Estimates for ideal, clean interfaces

surrogate r2SCAN+rVV10 run on LiPd (10-10) [P-6m2] deposited on GeO2 (110) [P4_2/mnm] (remark: this method failed a lab check: work of separation) finished: work of separation = 1.7 J/m²
surrogate r2SCAN+rVV10 run on Fm-3m Pt(100) on Pnma NdBO3(101) (remark: this method failed a lab check: work of separation) finished: work of separation = 1.1 J/m²
surrogate r2SCAN+rVV10 run on Ir (001) on a C-terminated WC (0001) substrate (remark: this method has passed no lab check, and failed one on pairs that react) finished: work of separation = 6.1 J/m²
surrogate r2SCAN+rVV10 run on HfSe2 (0001) [P-3m1] deposited on MoSe2 (0001) [P6_3/mmc] finished: work of separation = 0.3 J/m²
surrogate r2SCAN+rVV10 run on CoCr2O4 (110) [Fd-3m] deposited on CdSnP2 (110) [I-42d] finished: work of separation = 1.2 J/m²
surrogate r2SCAN+rVV10 run on Ru (10-10) [P6_3/mmc] deposited on MgGeN2 (100) [Pna2_1] (remark: this method failed a lab check: work of separation) finished: work of separation = 2.8 J/m²
surrogate r2SCAN+rVV10 run on Im-3m Fe(110) on Pnma Nb2C(201) finished: work of separation = 4.3 J/m²
surrogate r2SCAN+rVV10 run on Cr2AlC (0001) [P6_3/mmc] deposited on Cu (100) [Fm-3m] finished: work of separation = 4.3 J/m²
surrogate r2SCAN+rVV10 run on Cs (110) [Im-3m] deposited on BaZrO3 (100) [Pm-3m] (remark: this method failed a lab check: work of separation) finished: work of separation = 0.5 J/m²
surrogate r2SCAN+rVV10 run on F-43m SiGe(110) on P213 RuSi(110) finished: work of separation = 2.8 J/m²
surrogate r2SCAN+rVV10 run on CoSn2 (101) [I4/mcm] deposited on Li2ZrF6 (20-21) [P-31m] (remark: this method failed a lab check: work of separation) finished: work of separation = 0.2 J/m²
surrogate r2SCAN+rVV10 run on YSi2 (103) [I4_1/amd] deposited on Co2MnSi (211) [Fm-3m] finished: work of separation = 3.2 J/m²
surrogate r2SCAN+rVV10 run on Mo2B (211) [I4/mcm] deposited on In (001) [I4/mmm] finished: work of separation = 2.5 J/m²
surrogate r2SCAN+rVV10 run on PtGe2 (110) [Pnnm] deposited on Sr2SnS4 (100) [Ama2] (remark: this method failed a lab check: work of separation) finished: work of separation = 0.6 J/m²
surrogate r2SCAN+rVV10 run on TbAs (100) [Fm-3m] deposited on Sr2In2O5 (100) [Ima2] (remark: this method failed a lab check: work of separation) finished: work of separation = 2.3 J/m²
surrogate r2SCAN+rVV10 run on IrO2 (100) [P4_2/mnm] deposited on ZnF2 (110) [P4_2/mnm] (remark: this method failed a lab check: work of separation) finished: work of separation = 1.7 J/m²
surrogate r2SCAN+rVV10 run on Pnma SrHfO3(010) on R-3m CuAlO2(01-12) finished: work of separation = 1.8 J/m²
surrogate r2SCAN+rVV10 run on Mg (0001) on a RuB2 (110) substrate (remark: this method has passed no lab check, and failed one on pairs that react) finished: work of separation = 2.6 J/m²
surrogate r2SCAN+rVV10 run on YGe (111) [Cmcm] deposited on Cr3C2 (100) [Pnma] finished: work of separation = 3.2 J/m²
surrogate r2SCAN+rVV10 run on Pnma LaInO3(110) on Pbcn CaNb2O6(100) finished: work of separation = 1.5 J/m²
surrogate r2SCAN+rVV10 run on P6/mmm ScB2(11-20) on Pm-3m SmRh(110) finished: work of separation = 3.1 J/m²
surrogate r2SCAN+rVV10 run on BaNb4O6 (100) [P4/mmm] deposited on YPt3 (100) [Pm-3m] finished: work of separation = 4.1 J/m²
surrogate r2SCAN+rVV10 run on Ca (110) [Fm-3m] deposited on WC (10-10) [P-6m2] finished: work of separation = 2.8 J/m²
surrogate r2SCAN+rVV10 run on Ni5Ge3 (100) [C2] deposited on BaTiO3 (100) [Amm2] (remark: this method failed a lab check: work of separation) finished: work of separation = 1.5 J/m²
surrogate r2SCAN+rVV10 run on CaPdF6 (01-12) [R-3] deposited on Li2O (111) [Fm-3m] finished: work of separation = 0.9 J/m²
surrogate r2SCAN+rVV10 run on LuIr2 (110) [Fd-3m] deposited on BaAg5 (11-21) [P6/mmm] finished: work of separation = 2.7 J/m²
surrogate r2SCAN+rVV10 run on PbBr2 (001) [Pnma] deposited on LiRhO2 (0001) [R-3m] finished: work of separation = 0.4 J/m²
surrogate r2SCAN+rVV10 run on Zr5Al3C (10-10) [P6_3/mcm] deposited on NaCl (100) [Fm-3m] (remark: this method failed a lab check: work of separation) finished: work of separation = 0.4 J/m²
surrogate r2SCAN+rVV10 run on YRh2 (100) [Fd-3m] deposited on Lu (10-10) [P6_3/mmc] finished: work of separation = 4 J/m²
surrogate r2SCAN+rVV10 run on TaB (010) [Cmcm] deposited on Nb4O5 (100) [P4_2/nmc] finished: work of separation = 5.1 J/m²
surrogate r2SCAN+rVV10 run on TaSe3 (10-1) [P2_1/m] deposited on LaPb3 (111) [Pm-3m] finished: work of separation = 0.5 J/m²
surrogate r2SCAN+rVV10 run on MoS2 (0001) [P6_3/mmc] deposited on InVO4 (010) [Cmcm] finished: work of separation = 0.4 J/m²